Machine-learning estimates, not calculations

VTc(100)/Ti<sub>5</sub>Al<sub>2</sub>C<sub>3</sub>(0001) | surrogate r2SCAN+rVV10 | work of separation 4.9 J/m²
Pnma BaCeO3(001) on P42/mnm MgF2(100) | surrogate r2SCAN+rVV10 | work of separation 1.1 J/m²
Al(001) on Sn-ended CaSnO3(010) (orthorhombic perovskite structure) | surrogate r2SCAN+rVV10 (remark: this method failed a lab check: a work of adhesion's change between two substrates) | work of separation 2.5 J/m²
Ir<sub>2</sub>Si(001)/tantalum(V) nitride (001) | surrogate r2SCAN+rVV10 (remark: this method failed a lab check: work of separation) | work of separation 2.4 J/m²
silver subfluoride (10-10)/silver cobalt oxide (10-10) | surrogate r2SCAN+rVV10 (remark: this method failed a lab check: work of separation) | work of separation 1.1 J/m²
P-3m1 La2O3(0001) on 4H SiC(0001)B | surrogate r2SCAN+rVV10 | work of separation 2 J/m²
Pm-3m Mg3NF3(100) on F-43m GaSb(100) | surrogate r2SCAN+rVV10 | work of separation 1 J/m²
tellurium(10-10)/palladium diselenide (001) | surrogate r2SCAN+rVV10 | work of separation 0.4 J/m²
Li(110) on CeO2(110) (fluorite structure) | surrogate r2SCAN+rVV10 (remark: this method failed a lab check: a work of adhesion's change between two substrates) | work of separation 2.3 J/m²
Fm-3m BaO(100) on Pm-3m BaZrO3(100) | surrogate r2SCAN+rVV10 | work of separation 1.1 J/m²
P6/mmm ThNi2(10-10) on Cmcm TiSi2(021) | surrogate r2SCAN+rVV10 | work of separation 4.5 J/m²
aluminum(001) in contact with C-terminated Ti<sub>3</sub>AlC(001) | surrogate r2SCAN+rVV10 (remark: this method has passed no lab check, and failed one on pairs that react) | work of separation 2.5 J/m²
tetragonal yttrium disilicide (001)/PtGeSe(100) | surrogate r2SCAN+rVV10 (remark: this method failed a lab check: work of separation) | work of separation 1.5 J/m²
copper indium oxide (01-12)/red lead (110) | surrogate r2SCAN+rVV10 | work of separation 1.2 J/m²
F-43m SiC(100) on I-42d CdSnAs2(100) | surrogate r2SCAN+rVV10 | work of separation 3.3 J/m²
thorium monoselenide (100)/cubic zirconia(111) | surrogate r2SCAN+rVV10 (remark: this method failed a lab check: work of separation) | work of separation 1.2 J/m²